Estimated by a model fitted to DFT

HfZrO4 [Pc], extra N atom between lattice sites immediately neighbouring a vacancy on the O sublattice, an ordered alloy | surrogate HSE06 (remark: shallow levels aren't counted) | depth of the 0/-1 level below the CBM 1.22 eV
monoclinic ZrO2 [P21/c], Cr interstitial and a vacancy left by a missing O atom on neighbouring sites | ML-HSE06 (remark: shallow levels aren't counted) | distance of the -1/-2 level below the conduction band 0.2 eV